Task: estimate the ML-r2SCAN+rVV10 result for RbH7B3O3 in C2/m (remark: without LO-TO splitting).
Answer: highest phonon wavenumber at q = 0 (without LO–TO splitting) 3193 cm⁻¹

Q: What does ML-r²SCAN give for ScAu2Si2 in I4/mmm (remark: without LO-TO splitting)?
A: The highest phonon wavenumber at q = 0 (without LO–TO splitting) is 488 cm⁻¹.

Q: What does ML-HSE give for ThTi3O8 in P2/c (remark: without LO-TO splitting)?
A: The highest phonon wavenumber at q = 0 (without LO–TO splitting) is 831 cm⁻¹.

Q: What does ML-r2SCANh give for Ag2Rh2TiS6 in C2/m (remark: without LO-TO splitting)?
A: The highest phonon wavenumber at q = 0 (without LO–TO splitting) is 377 cm⁻¹.

Task: estimate the ML-r²SCAN result for CaTa2O6 in C2/m (remark: without LO-TO splitting).
Answer: highest phonon wavenumber at q = 0 (without LO–TO splitting) 848 cm⁻¹

Q: What does ML-r2SCAN+U give for Sr3Ni3PdO8 in R-3m (remark: without LO-TO splitting)?
A: The highest phonon wavenumber at q = 0 (without LO–TO splitting) is 544 cm⁻¹.

Q: What does ML-r2SCAN+U give for Sc4LaCr3O12 in P21 (remark: without LO-TO splitting)?
A: The highest phonon wavenumber at q = 0 (without LO–TO splitting) is 715 cm⁻¹.

Q: What does ML-r²SCAN give for Ag6RhF8 in R-3m (remark: without LO-TO splitting)?
A: The highest phonon wavenumber at q = 0 (without LO–TO splitting) is 465 cm⁻¹.

Q: What does ML-r2SCAN+U give for Ba2Fe2Ti4O13 in C2/m (remark: without LO-TO splitting)?
A: The highest phonon wavenumber at q = 0 (without LO–TO splitting) is 814 cm⁻¹.

Task: estimate the ML-r2SCAN+rVV10 result for ordered BeTe0.5Se0.5 in I-42d (remark: without LO-TO splitting).
Answer: highest phonon wavenumber at q = 0 (without LO–TO splitting) 566 cm⁻¹

Q: What does ML-r2SCAN+rVV10 give for YHfIn4Ge3Sb2 in P21/m (remark: without LO-TO splitting)?
A: The highest phonon wavenumber at q = 0 (without LO–TO splitting) is 214 cm⁻¹.

Task: estimate the ML-r2SCAN+rVV10 result for PaCl5 in P-1 (remark: without LO-TO splitting).
Answer: highest phonon wavenumber at q = 0 (without LO–TO splitting) 351 cm⁻¹

Task: estimate the ML-PBEsol+U result for Sr2GdIrO6 in P-1 (remark: without LO-TO splitting).
Answer: highest phonon wavenumber at q = 0 (without LO–TO splitting) 750 cm⁻¹

Task: estimate the ML-r2SCAN+U result for LiSm2V4Mo2O18 in P4/nmm (remark: without LO-TO splitting).
Answer: highest phonon wavenumber at q = 0 (without LO–TO splitting) 989 cm⁻¹

Task: estimate the ML-r²SCAN result for PdS in P42/m (remark: without LO-TO splitting).
Answer: highest phonon wavenumber at q = 0 (without LO–TO splitting) 392 cm⁻¹

Task: estimate the ML-r²SCAN result for Ac3Se2S4 in P-62m (remark: without LO-TO splitting).
Answer: highest phonon wavenumber at q = 0 (without LO–TO splitting) 324 cm⁻¹

Task: estimate the ML-GGA-PBEsol result for C14H8O4 in C2/c (remark: without LO-TO splitting).
Answer: highest phonon wavenumber at q = 0 (without LO–TO splitting) 3074 cm⁻¹

Task: estimate the ML-r²SCAN result for Cs6K4Rb8Zn6O15 in P-1 (remark: without LO-TO splitting).
Answer: highest phonon wavenumber at q = 0 (without LO–TO splitting) 585 cm⁻¹

Q: What does ML-r2SCAN+rVV10 give for Cs2RbK6P3 in P-1 (remark: without LO-TO splitting)?
A: The highest phonon wavenumber at q = 0 (without LO–TO splitting) is 208 cm⁻¹.

Task: estimate the ML-r2SCAN+rVV10 result for CsRbLaAg3S4 in R-3m (remark: without LO-TO splitting).
Answer: highest phonon wavenumber at q = 0 (without LO–TO splitting) 286 cm⁻¹

Task: estimate the ML-r2SCAN+U result for TiBO3 in C2/c (remark: without LO-TO splitting).
Answer: highest phonon wavenumber at q = 0 (without LO–TO splitting) 1254 cm⁻¹

Task: estimate the ML-r2SCAN+rVV10 result for P9Pd3O4 in P2/m (remark: without LO-TO splitting).
Answer: highest phonon wavenumber at q = 0 (without LO–TO splitting) 905 cm⁻¹

Task: estimate the ML-r²SCAN result for Na3Nb3O6(BO3)2 in P31m (remark: without LO-TO splitting).
Answer: highest phonon wavenumber at q = 0 (without LO–TO splitting) 1314 cm⁻¹

Q: What does ML-r²SCAN give for ordered Sr0.5Ca1.5CuO3 in Cm (remark: without LO-TO splitting)?
A: The highest phonon wavenumber at q = 0 (without LO–TO splitting) is 595 cm⁻¹.

Task: estimate the ML-r²SCAN result for BaIn14Sb7Se17S4 in P21/m (remark: without LO-TO splitting).
Answer: highest phonon wavenumber at q = 0 (without LO–TO splitting) 284 cm⁻¹

Task: estimate the ML-r²SCAN result for Cs5La4Si4O16F in I-4 (remark: without LO-TO splitting).
Answer: highest phonon wavenumber at q = 0 (without LO–TO splitting) 939 cm⁻¹

Task: estimate the ML-r²SCAN result for Zr2HgN in P63/mmc (remark: without LO-TO splitting).
Answer: highest phonon wavenumber at q = 0 (without LO–TO splitting) 512 cm⁻¹

Task: estimate the ML-r2SCAN+U result for Ba2MnTeO6 in Fm-3m (remark: without LO-TO splitting).
Answer: highest phonon wavenumber at q = 0 (without LO–TO splitting) 687 cm⁻¹

Task: estimate the ML-r2SCAN+U result for Ca4MnTiO8 in P-1 (remark: without LO-TO splitting).
Answer: highest phonon wavenumber at q = 0 (without LO–TO splitting) 772 cm⁻¹

Q: What does ML-r²SCAN give for Al15RhGe16O48 in P312 (remark: without LO-TO splitting)?
A: The highest phonon wavenumber at q = 0 (without LO–TO splitting) is 866 cm⁻¹.

Task: estimate the ML-r2SCAN+rVV10 result for Be5VAg3H2Se8 in I-4 (remark: without LO-TO splitting).
Answer: highest phonon wavenumber at q = 0 (without LO–TO splitting) 1142 cm⁻¹

Q: What does ML-r²SCAN give for Y2Sc3Cu3Ag2Sb5 in Cmcm (remark: without LO-TO splitting)?
A: The highest phonon wavenumber at q = 0 (without LO–TO splitting) is 231 cm⁻¹.